Predictions of a model fitted to DFT for known or invented materials.

We ran ML-r2SCAN with HSE06 band edges on the ErAu2/InAlAs2 (001) interface (remark: this method failed a lab check; 4f levels left out) and found that its electron barrier height is 0.29 eV. We ran ML-r2SCAN+rVV10 with HSE06 band edges on Tb on Sr's site in SrMg2Bi2 in P-3m1 (remark: further charges may be stable; 4f levels left out) and found that its (0/−) level relative to the valence band maximum is 1.32 eV. We ran ML-r2SCAN+rVV10 on SnH22C19O7 in Pm, no. 6 (remark: without LO-TO splitting) and found that its highest phonon wavenumber at q = 0 (without LO–TO splitting) is 3262 1/cm. When the (131) surface of Rh1 W2 in Fddd, no. 70 is calculated with ML-r2SCAN+rVV10, the surface formation energy is 3.36 J/m^2. We ran ML-r2SCAN with HSE06 band edges on substitutional phosphorus on the arsenic site in As6 Ca5 Ga2 in Pbam, no. 55 (growth conditions giving the lowest defect formation energy) (remark: further charges may be stable) and found that its formation energy for E_F in the middle of the band gap is -0.01 eV. When In3 N5 Ti3 in Pmmm, no. 47 is calculated with ML-r2SCAN, the bulk modulus B_0 is 99 GPa. When Ni6 O7 in P-1, no. 2 is calculated with ML-r2SCAN+U, the effective hole mass is 2.71 m_e. When amorphous IGTO (Ga:In:Sn = 49:27:24) is calculated with ML-r2SCAN (remark: a learned potential made the glass), the low-frequency dielectric constant is 13.7. We ran ML-r2SCAN on Mn2Cr2GaTeN in Pmm2 and found that its plasma energy is 2.27 eV. We ran ML-HSE06+SOC on the InAs–ZnSe0.6875Te0.3125 heterointerface, (001) orientation, at the in-plane lattice constant of GaSb (remark: this method failed a lab check) and found that its CBO (second layer − the first layer) is 0.88 eV. We ran ML-r2SCAN+rVV10 on monolayer PtSe2 on RuAl(110) and found that its energy per unit area to separate the interface into unrelaxed slabs is 1.81 J/m^2. When amorphous Sb71Al20Ba9 oxide is calculated with ML-r2SCAN+rVV10 (remark: a learned potential made the glass), the E-modulus is 82 GPa.